Machine-learning estimates, not calculations

## interface between Zn (0001) and MgF2 (110)
ML-predicted r2SCAN+rVV10 results
remark: this method failed a lab check: a work of adhesion's change between two substrates
separation work: 0.34 J/m2

## monoclinic LaTaO4 (100) covered by tetragonal Ta2B (001)
ML-predicted r2SCAN+rVV10 results
remark: this method failed a lab check: work of separation
ideal work of separation (W_sep): 1.26 J/m2

## hexagonal HfB2 (10-11) covered by hexagonal WN (10-12)
ML-predicted r2SCAN+rVV10 results
ideal work of separation (W_sep): 4.41 J/m2

## cubic HoTl (100) covered by NaCl-type TbAs (100)
ML-predicted r2SCAN+rVV10 results
ideal work of separation (W_sep): 2.04 J/m2

## Fm-3m NaI(110) on Fd-3m MgAl2O4(110)
ML-predicted r2SCAN+rVV10 results
ideal work of separation (W_sep): 0.57 J/m2

## interface between La (001) and Ta-terminated Ta2AlC (0001)
ML-predicted r2SCAN+rVV10 results
remark: this method has passed no lab check, and failed one on pairs that react
separation work: 2.9 J/m2

## hexagonal TiSe (10-10) covered by ε-Cu15Si4 (100)
ML-predicted r2SCAN+rVV10 results
ideal work of separation (W_sep): 1.45 J/m2

## tetragonal LuVO4 (100) covered by wurtzite CuI (10-10)
ML-predicted r2SCAN+rVV10 results
ideal work of separation (W_sep): 0.24 J/m2

## B3 BeTe (111)B covered by hexagonal MgB2 (0001)
ML-predicted r2SCAN+rVV10 results
remark: this method failed a lab check: work of separation
ideal work of separation (W_sep): 1.49 J/m2

## trigonal Li2CeP2 (0001) covered by orthorhombic Pb3O4 (100)
ML-predicted r2SCAN+rVV10 results
ideal work of separation (W_sep): 0.71 J/m2

## F-43m NbFeSb(110) on P3121 BaZnO2(01-12)
ML-predicted r2SCAN+rVV10 results
ideal work of separation (W_sep): 2.03 J/m2

## hexagonal BaNiO3 (11-20) covered by tetragonal ZnF2 (100)
ML-predicted r2SCAN+rVV10 results
ideal work of separation (W_sep): 1.44 J/m2

## hexagonal V2AlC (0001) covered by hexagonal VB2 (10-11)
ML-predicted r2SCAN+rVV10 results
ideal work of separation (W_sep): 5.21 J/m2

## tetragonal CuMnAs (100) covered by cubic HoTe (100)
ML-predicted r2SCAN+rVV10 results
ideal work of separation (W_sep): 1.37 J/m2

## Fm-3m CdF2(110) on P63mc ZnO(11-20)
ML-predicted r2SCAN+rVV10 results
ideal work of separation (W_sep): 1 J/m2

## hexagonal PtSn (10-11) covered by tetragonal NbAs (101)
ML-predicted r2SCAN+rVV10 results
ideal work of separation (W_sep): 2.41 J/m2

## P213 RuSi(100) on I-42d AgGaTe2(101)
ML-predicted r2SCAN+rVV10 results
ideal work of separation (W_sep): 1.39 J/m2

## I4/mmm TaNi2(110) on C2/m Ni3Sn4(20-1)
ML-predicted r2SCAN+rVV10 results
ideal work of separation (W_sep): 3.24 J/m2

## monoclinic V2O5 (001) covered by β-Zr2N2S (0001)
ML-predicted r2SCAN+rVV10 results
ideal work of separation (W_sep): 0.79 J/m2

## Fm-3m KI(110) on I-42d CdSiAs2(110)
ML-predicted r2SCAN+rVV10 results
ideal work of separation (W_sep): 0.26 J/m2

## chalcopyrite MgGeP2 (100) covered by bcc Cr (110)
ML-predicted r2SCAN+rVV10 results
remark: this method failed a lab check: work of separation
ideal work of separation (W_sep): 2.47 J/m2

## tetragonal BaSe3 (100) covered by cubic SrF2 (111)
ML-predicted r2SCAN+rVV10 results
ideal work of separation (W_sep): 0.47 J/m2

## cubic C (110) covered by orthorhombic SnS (100)
ML-predicted r2SCAN+rVV10 results
ideal work of separation (W_sep): 1.23 J/m2

## orthorhombic Na2PtO2 (010) covered by face-centered cubic Pt (110)
ML-predicted r2SCAN+rVV10 results
remark: this method failed a lab check: work of separation
ideal work of separation (W_sep): 1.68 J/m2

## wolframite-type ZnWO4 (110) covered by hexagonal Al5C3N (0001)
ML-predicted r2SCAN+rVV10 results
ideal work of separation (W_sep): 1.46 J/m2

## rhombohedral RbLuSe2 (0001) covered by rhombohedral BaSiF6 (11-20)
ML-predicted r2SCAN+rVV10 results
ideal work of separation (W_sep): 0.33 J/m2

## trigonal La2O2Se (0001) covered by TiSi2 (001) (Fddd)
ML-predicted r2SCAN+rVV10 results
remark: this method failed a lab check: work of separation
ideal work of separation (W_sep): 1.43 J/m2

## interface between AgMg (110) and ReO3 (110)
ML-predicted r2SCAN+rVV10 results
remark: this method has passed no lab check, and failed one on pairs that react
separation work: 1.57 J/m2

## Fe(110) on TaC(001) (rock salt structure)
ML-predicted r2SCAN+rVV10 results
remark: this method has passed no lab check, and failed one on pairs that react
separation work: 3.38 J/m2

## Fm-3m TbAs(100) on I4/mcm Ta2B(101)
ML-predicted r2SCAN+rVV10 results
ideal work of separation (W_sep): 2.51 J/m2

## hexagonal Zr (10-10) covered by face-centered cubic Al (111)
ML-predicted r2SCAN+rVV10 results
ideal work of separation (W_sep): 3.12 J/m2

## tetragonal GeO2 (101) covered by orthorhombic Hf3AlN (021)
ML-predicted r2SCAN+rVV10 results
remark: this method failed a lab check: work of separation
ideal work of separation (W_sep): 4.39 J/m2